Compound & Space group & Theory & Predicted energy gap [eV] \\
\hline
hexagonal La$_{2}$Pa$_{15}$Mn$_{3}$Ge$_{2}$Sb$_{11}$ & P$\bar{6}$2m & ML-r2SCAN & 0.00 \\
tetragonal Co$_{8}$Ni$_{8}$OsRu & I4/mmm & ML-r2SCAN & 0.00 \\
GaSiO3 & P-31m & ML-r²SCAN+rVV10 & 4.63 \\
orthorhombic La$_{2}$IrGe$_{3}$ & Fmmm & ML-r²SCAN+rVV10 & 0.00 \\
Ba32Zn15GaCu7Rh7 & P-4m2 & ML-r²SCAN+rVV10 & 0.00 \\
Cu2RhGa & P21/m & ML-r2SCAN & 0.00 \\
orthorhombic CaAg$_{2}$Au & Cmcm & ML-r2SCAN & 0.00 \\
hexagonal Ca$_{3}$SnO$_{2}$ & P6$_{3}$/mmc & ML-r2SCAN & 0.00 \\
monoclinic Y$_{10}$Ge$_{3}$Bi$_{7}$ & C2/m & ML-r2SCAN & 0.00 \\
triclinic Cu$_{2}$Ge$_{2}$NbTe$_{5}$ & P$\bar{1}$ & ML-r²SCAN+rVV10 & 0.00 \\
orthorhombic Ba$_{4}$Pt$_{3}$Cu & Pmm2 & ML-r2SCAN & 0.00 \\
NaPbScO4 & Pmc21 & ML-r2SCAN & 1.87 \\